Machine-learning estimates, not calculations

ML-r2SCAN gives V_O-mediated N_O diffusion in HfO2 (P21/c, No. 14) (monoclinic, q=+1) a migration barrier of 2.31 eV.
estimated HSE06 gives the phosphorus-potassium pair (P_Si–K_Si) in 4H-SiC (P63mc, No. 186) (remark: shallow levels aren't counted) a transition level above valence band (-1/-2) of 1.83 eV.
ML-estimated HSE06 predicts that the manganese-aluminum pair (Mn_Hf–Al_Zr) in ordered Hf0.5Zr0.5O2 (Pc, No. 7) (long-range-ordered alloy) has a binding energy (positive if they attract) (between neutral defects) of 0.59 eV.
ML-predicted HSE06 predicts that the gallium-chlorine pair (Ga_Al–Cl_N) in 2H-AlN has a binding energy (positive if they attract) (Cl_N(+2) + Ga_Al(0) → Cl_N–Ga_Al(+2)) of 0.13 eV.